Within ML-HSE, amorphous (Al2O3)0.5(La2O3)0.167(SiO2)0.333 (remark: a learned potential made the glass) is found to have a predicted electronic band gap taking tail states into account of 5.48 eV.

The (301) surface of Pa3Al (I4/mmm) was studied in an ML model of the study of adsorption in HSE06+D4 (starting from r2SCAN's structures), where its energy of adsorption of hydrogen from D4-corrected HSE06 equals -0.93 eV.

Se4PdO5 (P42/m) was studied in ML-r2SCAN, quasi-harmonic to first order, where its direction-averaged linear expansion coefficient αL(300 K) computed with the r2SCAN functional equals 16.1 ×10⁻⁶ K⁻¹.

tetragonal CuYCs2P2 (#115) was studied in ML-r2SCAN+rVV10, where its B0 equals 29.8 GPa.

tetragonal Ga2Ru2Pu (#139) was studied in ML-r²SCAN, where its bulk resistivity at room temperature equals 39.4 μΩ cm.

amorphous Si21Ga11Te68 was studied in ML-HSE (remark: a learned potential made the glass), where its predicted electronic gap not counting tail states equals 1.63 eV.

Within ML-r2SCAN with hybrid band edges, the interface between a-Sc0.7La0.3O0.91N0.39 and GaN (remark: a learned potential made the glass; this method failed a lab check) is found to have a conduction band discontinuity (insulator relative to the semiconductor) of 1.09 eV.

Within ML-HSE06 + SOC, In0.0625Al0.9375P/Al0.75Ga0.25As0.875P0.125 on GaAs0.3125P0.6875(001) (remark: this method failed a lab check) is found to have a ΔEc (second layer relative to the first layer) of 0.25 eV.

Within ML-HSE, Gd on Cd's site in HgCdTe2 (P-4m2) (remark: further charges may be stable; 4f levels left out) is found to have a donor level (1+/0) above Ev of 0.69 eV.

Within ML-r2SCAN+rVV10, cubic BaLu2Se4 (#227) is found to have a me* of 0.50 mₑ.

amorphous (SnO2)0.667(ZnO)0.222(Al2O3)0.083(Ga2O3)0.028 was studied in ML-r²SCAN (remark: a learned potential made the glass), where its static k value equals 13.7.

the junction between KTa0.25Nb0.75O3 and KTa0.75Nb0.25O3, (001) orientation, at the in-plane lattice constant of LaScO3 was studied in an ML model of a dielectric-dependent hybrid + SOC (remark: this method failed a lab check), where its ΔEv (first layer relative to the second layer) equals 0.12 eV.